Learned estimates of DFT results (not simulated directly).

Calculations on monoclinic Y3Ti6Bi6B8 in Pm with ML-r²SCAN yield an electrical resistivity at 300 K of 42.4 μΩ cm.
Calculations on monoclinic Ti4V3Hg6Mo3O23 in Pm with ML-r²SCAN+U yield an effective mass (holes) of 2.57 m0.
Calculations on cubic LaTh3C4 in Pm-3m with ML-r²SCAN yield an electrical resistivity at 300 K of 67 μΩ cm.
Calculations on a F-on-O substitution (F_O) in orthorhombic Sr7NiO9 in Fmm2 with ML-HSE (remark: further charges may be stable) yield a (0/−1) thermodynamic transition level above the valence band edge of 1.90 eV.
Calculations on trigonal La2TaC2 in P-3m1 with ML-r²SCAN+D4 yield a predicted bandgap energy of 0.00 eV.
With an ML model of the study of adsorption in HSE06+D4 (starting from r²SCAN's structures), we obtain for the (031) orthorhombic HfPt2C3 surface in Immm a hydrogen adsorption energy E_ads at the HSE06-D4 level of -0.85 eV.
With ML-r²SCAN, we obtain for Cd2Si2SbAs3 in C2 an ε∞ (r2SCAN) of 12.4.
With ML-r²SCAN, we obtain for Pd13In5 in C2/m a plasma energy of 4.09 eV.
With ML-r²SCAN, we obtain for non-crystalline Ca78C22 (at.%) (remark: a learned potential made the glass) a mass per unit volume of 2.05 g/cm3.
With ML-r²SCAN+rVV10, we obtain for the Y(10-10)/1L-WS2 junction an unrelaxed work of separation W_sep of 1.78 J m⁻².
Calculations on Os(0001) on top of PtCoO2(01−12) with ML-r²SCAN+rVV10 (remark: this method failed a lab check) yield a work of separation (WoS) of 2.76 J m⁻².
Calculations on amorphous As13Ge11S76 with ML-r²SCAN+D3 (remark: a learned potential made the glass) yield a formation energy of -0.09 eV atom⁻¹.